| crystal | space group | system | functional | remark | result |
|---|---|---|---|---|---|
| Ba3Sr2As2I4 | P-1 | - | ML-r2SCAN+rVV10 | - | predicted E_g^dir (with SOC) 1.60 eV |
| trigonal Sc6C2O2N | P-3m1, #164 | - | ML-DFT (r2SCAN) | - | density of states at the Fermi level 0.216 per eV per atom |
| tetragonal PtAlMg4 | I422, #97 | - | ML-DFT (r2SCAN) | - | minimum unscreened ħω_p over polarizations 5.06 eV |
| O-terminated delafossite-structured PtCoO2 (0001) with a Cr (110) overlayer | - | - | ML-r2SCAN+rVV10 | - | film–substrate separation 1.56 Å |
| orthorhombic Ga2Mn | Imma, #74 | - | ML-DFT (r2SCAN) | - | solar energy absorption of an opaque layer 42.4 % |
| CoSi (100) [P213] on HfSiO4 (100) [I41/amd] | - | - | ML-r2SCAN+rVV10 with HSE06 band edges | this method failed a lab check | hole injection barrier 4.77 eV |
| tetragonal Pt6NiV | P4/mmm, #123 | - | ML-DFT (r2SCAN) | - | transverse sound velocity 2.37 km s⁻¹ |
| tetragonal Ga4CuIr3Y2 | P-4m2, #115 | neutral vacant yttrium site | ML-DFT (r2SCAN) | - | M_tot(with vacancy) − M_tot(pristine) -0.001 μB |
| Li6Be6As3P2N | P1 | at 300 K | ML-DFT (r2SCAN) | - | median phonon mean free path for heat conduction 29.5 nm |
| monoclinic In2ZnCu2S5 | Cm, #8 | aluminum incorporated on the indium sublattice | ML-r2SCAN, against HSE06's band edges | - | ionization energy of the deepest defect level, measured from the nearer band edge 0.174 eV |
| monoclinic Pt9Pd14Cd12 | C2/m, #12 | - | ML-DFT (r2SCAN) | - | largest principal plasma frequency 4.32 eV |
| orthorhombic SnZnLa2S5 | Cmc21, #36 | - | ML-r2SCAN+rVV10 shifted to the HSE06 gap | - | predicted absorption edge offset above E_g 0.605 eV |